All values below are estimates from a machine-learned model of what the named method would give, not calculations or measurements. Some random noise has been added.

The neutral binding energy (referenced to the two isolated neutral defects, positive if pairing is favoured) that surrogate HSE06 assigns to an interstitial Ni atom as a nearest neighbour of the Zr interstitial in silicon is 1.3 eV.
Density functional theory with surrogate r2SCAN+rVV10 puts the relaxed interfacial work of separation for the interface between Rh(111) and Sr-ended SrHfO3(101) (orthorhombic perovskite structure) containing H impurities at 7.5e14 cm⁻² (remark: this method failed a lab check: a work of adhesion's change between two substrates) at 1.1 J/m2.
For the relaxed separation energy per unit area for the Ni(111)-on-Y2SiO5(-111) (X2 oxyorthosilicate structure) interface carrying Mg at a dose of 1.1e15 cm^-2 (remark: not checked against measurements), the surrogate r2SCAN value is 1.3 J/m².
Surrogate HSE06 | the nearest-neighbour configuration of the Ti_i defect and the Fe_i defect in germanium | defect binding energy (pair and separate parts all uncharged, positive means bound) | 2.6 eV
